ML-r2SCAN meta-GGA gives Ba3Th16O23 (Cmmm) (remark: without LO-TO splitting) a maximum zone-center phonon frequency (no LO-TO splitting) of 533 1/cm.
ML-r²SCAN+U gives CrLiO6Si2 pyroxene (P21/c, No. 14) (remark: without LO-TO splitting) a maximum zone-center phonon frequency (no LO-TO splitting) of 1117 1/cm.
ML-r²SCAN+rVV10 predicts that BaCuSTe2Y (P3, No. 143) (remark: without LO-TO splitting) has a maximum zone-center phonon frequency (no LO-TO splitting) of 272 1/cm.
ML-r2SCAN meta-GGA predicts that BC14NSi16 (I-42m, No. 121) (remark: without LO-TO splitting) has a maximum zone-center phonon frequency (no LO-TO splitting) of 945 1/cm.